Estimates, from a fitted model

For each compound: ML-estimated atomic volume [Å³]; ML-estimated linear thermal expansion coefficient [10⁻⁶ K⁻¹]; ML-estimated room-temperature thermal conductivity [W/(cm K)]; ML-estimated Debye temperature Θ_D [K]; ML-estimated bulk modulus [GPa]
Ba2F5H13N7OTb6 | 12.05 15 0.016 336 61
Sc6TeP5 [C2/m] | 19.76 11 0.24 441 89
Ba1.5Al0.5RhO4 | 13.92 12 0.016 349 126
C3F8NO5PV | 13.40 23 0.015 262 12.6
Ti0.82Pt0.18O2 | 10.85 7.2 0.038 573 196
S4TiZr | 20.8 15 0.042 296 41.5
FFeS2Tb | 17.08 13 0.021 299 82
TiTl | 19.92 14 0.19 251 89
Cs3Bi6O10I | 23.0 22 0.0073 162 26.8
Cs2I6NaNd | 46.1 37 0.0041 112 12.5
Ni3Sn2Sr | 18.95 15 0.17 265 85
ClCu2O4P | 13.01 11 0.031 379 63
TaCl2O | 20.3 18 0.035 218 40.7
C3CoN3Zn3 | 14.49 10 0.033 329 68
Ba3.25Hg0.75NaGe3S10Cl | 26.6 15 0.0060 218 36.0
Ba2O6RhTb | 14.63 9 0.020 377 138
La5Mo2O15Yb | 14.71 7.4 0.020 367 112
NaO12V3Zr2 | 14.99 4.1 0.033 417 72
GaILa | 31.2 17 0.039 174 33.5
As2Bi2Pd | 23.7 15 0.12 166 65
Ba3Lu4Cu2Br2O10 | 16.32 11 0.025 294 85
Sc3SiSn | 21.0 11 0.10 415 86
Na6NiSe4 | 24.4 26 0.014 240 28.0
Ni2Sb2Tb | 18.72 14 0.19 261 99